Estimates from a network trained on simulations (not simulated directly):

## triclinic Tl6Np4RbH2Cl26 [P-1], neutral missing Cl atom, μ_Cl at the Cl-rich limit
ML-r²SCAN results
E_form: 1.58 eV

## Ba4Th3O10 [Pbca], neutral Ba vacancy, Ba-rich
ML-r²SCAN results
E_form: 7.97 eV

## orthorhombic ferric arsenate [Cmcm], neutral missing As atom, μ_As at the As-rich limit
ML-r2SCAN+U results
E_form: 8.44 eV

## tetragonal SnCa2Te3 [I4/mmm], neutral missing Sn atom, μ_Sn at the Sn-rich limit
ML-r2SCAN+rVV10 results
E_form: 0.78 eV

## monoclinic HgBaO2 [C2/c], neutral missing O atom, μ_O at the O-rich limit
ML-r²SCAN results
E_form: 2.37 eV

## tetragonal InPtZr2 [P4/mmm], neutral missing Pt atom, μ_Pt at the Pt-rich limit
ML-r²SCAN results
E_form: 3.10 eV

## ZrVSi [Pnma], neutral Zr vacancy, Zr-rich
ML-r²SCAN results
E_form: 4.56 eV

## rhombohedral tantalum(IV) sulfide [R3m], neutral missing S atom, μ_S at the S-rich limit
ML-r2SCAN+rVV10 results
E_form: 2.89 eV